A fitted model's guesses (not first-principles results).

We ran ML-r2SCAN with HSE06 band edges on Ge on C's site in SiC [P63mc] (remark: further charges may be stable) and found that its (+1/0) defect level above the top of the valence band is 0.4 eV.
When Mg2CrO4 [Cmme] is calculated with ML-r2SCAN+U, the predicted E_g is 1.2 eV.
We ran ML-DFT (r2SCAN) on monoclinic La2Tm2Ag7Pt2Au7 [P2_1/c] and found that its free-carrier plasma frequency is 3.6 eV.
When tetragonal Si2BP [I-42d] (at T = 300 K) is calculated with ML-DFT (r2SCAN), the phonon thermal conductivity of the isotopically pure crystal is 171 W/m·K.
When the (111) face of cubic Mo3Zn [Pm-3n] is calculated with ML-DFT (r2SCAN), the surface energy per unit area is 3.0 J m-2.
We ran ML-DFT (r2SCAN) on a-HfScAlOxNy (Hf:Sc:Al = 44:31:25, O:N = 61:39) (remark: a learned potential made the glass) and found that its DC dielectric constant is 20.
We ran ML-DFT (r2SCAN) on the (100) surface of ThSiO4 [I-42d] and found that its surface energy per unit area is 1.0 J m-2.
When amorphous Al53Co47 oxynitride with 29% N is calculated with ML-r2SCAN+rVV10 (remark: a learned potential made the glass), the formation energy is -2.0 eV/atom.
When an O_F center in Ruddlesden-Popper K3Zn2F7 (in the growth environment that most promotes this defect) is calculated with ML-r2SCAN with HSE06 band edges (remark: further charges may be stable), the formation energy (E_F = E_g/2) is 1.5 eV.
When orthorhombic Ti3Pt2Zn2 [Cmmm] is calculated with ML-DFT (r2SCAN), the ΔH_f is -0.6 eV/atom.
When β-Al0.5In0.5GaO3/β-In0.25Ga1.75O3 on β-Ga2O3(001) is calculated with an ML model of a dielectric-dependent hybrid + SOC (remark: this method failed a lab check), the conduction band step from β-Al0.5In0.5GaO3 to β-In0.25Ga1.75O3 is -0.1 eV.
When BeScAlTiO6 [P212121] is calculated with ML-DFT (r2SCAN), the high-frequency dielectric constant ε_∞ is 4.3.
When a stack of two AgGaP2Se6 monolayers is calculated with ML-r2SCAN+rVV10 (remark: this method failed a lab check), the separation work is 0.27 J m-2.
When HfZr4N4 [I4/m] is calculated with ML-hybrid DFT (HSE06), the predicted E_g is 0.0 eV.
We ran ML-r2SCAN with HSE06 band edges on BaSi/O-terminated diamond (100) (remark: this method failed a lab check) and found that its n-SBH is 3.3 eV.
We ran ML-DFT (r2SCAN) on monoclinic Nd2CoGa [P2_1/m] (remark: 4f levels left out) and found that its predicted E_g is 0.0 eV.
When the (0001) face of rhombohedral Zn3Sc2N4 [R-3m] (from the bulk band edges) is calculated with ML-hybrid DFT (HSE06), the ionization potential is 4.3 eV.
When the (0001) surface of HfNi2 [P6222] is calculated with ML-DFT-PBEsol, the surface energy per unit area is 2.3 J m-2.
When MgGa2/Ge (111) is calculated with ML-r2SCAN with HSE06 band edges (remark: this method failed a lab check), the n-SBH is 0.6 eV.
We ran ML-DFT (r2SCAN) on the (11-20) face of hexagonal Cr4Fe3 [P6_3/m] and found that its WF is 4.2 eV.
We ran ML-r2SCAN with HSE06 band edges on VIr on GaN(0001) (remark: this method failed a lab check) and found that its n-SBH is 1.2 eV.
We ran ML-r2SCAN with hybrid band edges on amorphous Hf0.5Mg0.5O1.09N0.27 on monolayer WS2 (remark: a learned potential made the glass; this method failed a lab check) and found that its ΔE_c (Hf0.5Mg0.5O1.09N0.27 minus WS2) is 2.4 eV.
We ran ML-DFT (r2SCAN) on an amorphous SiO2/HfO2 gate stack with 75% Ti–25% Gd oxide dipole layer (remark: a learned potential made the glass; this method failed a lab check; the HfO2 is largely crystalline) and found that its shift in threshold voltage is -0.14 V.
We ran ML-r2SCAN+rVV10 on Rb2MnTiS4 [Fddd] and found that its ΔH_f is -1.5 eV/atom.
When amorphous Hf54Zr24La15Y7 oxide is calculated with ML-DFT (r2SCAN) (remark: a learned potential made the glass), the DC dielectric constant is 21.
We ran ML-r2SCAN+U on the (001) face of orthorhombic NiTe2O5 [Pnma] and found that its ionization potential is 5.7 eV.
We ran ML-r2SCAN with HSE06 band edges on LaPd5/4H-SiC (0001) (remark: this method failed a lab check) and found that its n-SBH is 1.4 eV.
We ran ML-DFT (r2SCAN) on the (113) face of tetragonal Ti2Ir3In [P4/mmm] and found that its WF is 4.4 eV.
We ran ML-DFT (r2SCAN) on hexagonal ScPd2In [P-62m] and found that its electrical resistivity at 300 K is 27 uOhm cm.
We ran ML-r2SCAN+rVV10 on monoclinic Ba2Zr3S8 [C2/m] (remark: without LO-TO splitting) and found that its maximum zone-center phonon frequency (no LO-TO splitting) is 348 cm-1.
We ran ML-r2SCAN+rVV10 with HSE06 band edges on Im-3m Cr(111) on Fm-3m MgS(100) (remark: this method failed a lab check) and found that its n-SBH is 0.7 eV.
When rhombohedral Sr2NBr (10-14) on RbPbBr3 (110) (Pm-3m) is calculated with ML-r2SCAN+rVV10 with HSE06 band edges, the valence band step from RbPbBr3 to Sr2NBr is 0.2 eV.